# Surrogate-model predictions for known or invented materials (not simulated directly)

We ran ML-DFT (r2SCAN) on Ta2Co on Ga2AsP (001) and found that its energy per unit interface area is 0.71 J m⁻².